Estimates, from a fitted model

compound | ML-estimated temperature of fusion [K]
YbBS3 1400
W₂PO₇Cl₃ 740
CdBaF₄ 1300
In₂MgY 1300
BiCrS₃ 1200
Ru₂S 1600
BC₃CsF₄H₅ 420
LuMg₀.₀₃Mn₀.₉₇O₃ 2100
Rb₁.₇₈Cs₀.₂₂TeBr₆ 960
Cd2BiPO6 1300
CuAl₂Cs₂Cl₁₀ 600
Si₀.₉₈Ge₀.₀₂O₂ 1500
Bi₂Tl₃I₉ 670
Ag₂In₂TeSe₃ 1100
BiCuSe₂ 920
BaInGaSe4 (I-42m) 1300